- orthorhombic La18Al4Ga3Ni2 intermetallic in Immm: ML-r2SCAN plasma frequency ωp 1.6 eV
- orthorhombic zirconium manganese germanide (Zr2Mn2Ge3) in Cmcm: ML-r2SCAN plasma energy ħω_p (r2SCAN) 1.8 eV
- monoclinic Ba3Sr5Al3Zn3Au in P2: ML-r2SCAN+rVV10 plasma frequency ωp 1.7 eV
- orthorhombic La2Pd5Pt5 intermetallic in Pmmm: ML-r2SCAN plasma frequency ωp 4.3 eV
- orthorhombic MnGe3As32Ir8 in Immm: ML-r2SCAN plasma frequency ωp 1.4 eV
- tetragonal NiBe12 intermetallic in I4/mmm: ML-r2SCAN plasma frequency ωp 4.5 eV
- tetragonal yttrium nickel rhodium silicide (Y2Ni3RhSi4) in P-4m2: ML-r2SCAN plasma frequency ωp 4.3 eV
- monoclinic Ti12SiSnC8 in Cm: ML-r2SCAN plasma energy ħω_p (r2SCAN) 2.6 eV
- NiAu2Ga2 in P21/m: ML-r2SCAN plasma frequency ωp 5.3 eV
- tetragonal strontium silver tin germanide (SrAg2SnGe) in P4/nmm: ML-r2SCAN plasma frequency ωp 5.2 eV
- hexagonal HoPd2In intermetallic in P63/mmc: ML-r2SCAN plasma frequency ωp 5.2 eV
- tetragonal Rh8IrAu3 intermetallic in P4/mmm: ML-r2SCAN plasma frequency ωp 5.9 eV